# Machine-learning estimates for known or invented materials

The (11-21) face of Cr12Ge7U2 (No. 174) was studied in ML-RPBE, where its adsorption energy of CO calculated with the RPBE functional equals -1.80 eV. The (010) face of AcBiSc14Te14 (No. 63) was studied in ML-RPBE, where its adsorption energy of atomic hydrogen at the GGA-RPBE level equals -0.37 eV. The (0001) face of copper monoxide (CuO) (No. 194) was studied in an ML model of the study of adsorption in HSE06 (starting from r2SCAN+rVV10's structures), where its adsorption energy E_ads of CO calculated with the HSE06 hybrid functional equals -0.69 eV. Within an ML model of the study of adsorption in HSE06 (starting from r2SCAN's structures), the (110) face of OsReTa2 (No. 225) is found to have a ΔE_H* (HSE06) of -1.16 eV. Within an ML model of the study of adsorption in HSE06 (starting from r2SCAN's structures), the (111) face of GeIrY2 (No. 38) is found to have an adsorption energy E_ads of CO calculated with the HSE06 hybrid functional of -2.25 eV. The (010) face of Se4Te4V5 (No. 60) was studied in ML-DFT-r2SCAN, where its H adsorption energy (r2SCAN) equals -0.15 eV. The (111) face of L12 CuNi3 was studied in ML-DFT-r2SCAN, where its *NH3 adsorption energy ΔE from r2SCAN equals -0.86 eV. The (113) face of Ru3ZnZr8 (No. 123) was studied in an ML model of the study of adsorption in HSE06 (starting from r2SCAN's structures), where its ΔE_S* (HSE06) equals -3.79 eV. The (11-20) face of Al2CaMn3 (No. 191) was studied in an ML model of the study of adsorption in HSE06+D4 (starting from r2SCAN's structures), where its H adsorption energy (HSE06+D4) equals -0.80 eV. The (20-1) face of AsSiW (No. 12) was studied in ML-DFT-r2SCAN, where its F adsorption energy (r2SCAN) equals -0.96 eV. Within ML-RPBE, the (111) face of IrMg3Ni2 (No. 227) is found to have an adsorption energy of atomic carbon at the GGA-RPBE level of 2.21 eV. Within an ML model of the study of adsorption in HSE06+D4 (starting from r2SCAN's structures), the (100) face of AsLa3S3 (No. 198) is found to have an O adsorption energy (HSE06+D4) of -0.38 eV. The (001) face of SbSe6Sn8V (No. 44) was studied in ML-DFT-r2SCAN, where its *OOH adsorption energy ΔE from r2SCAN equals 3.60 eV. Within ML-RPBE, the (100) face of Ag4InSi (No. 62) is found to have an adsorption energy of COOH calculated with the RPBE functional of -0.05 eV. The (10-1) face of TiW4 (No. 12) was studied in an ML model of the study of adsorption in HSE06 (starting from r2SCAN's structures), where its adsorption energy E_ads of CO calculated with the HSE06 hybrid functional equals -2.78 eV. The (101) face of AgGaMg2Te4 (No. 121) was studied in an ML model of the study of adsorption in HSE06+D4 (starting from r2SCAN's structures), where its S adsorption energy (HSE06+D4) equals 0.06 eV.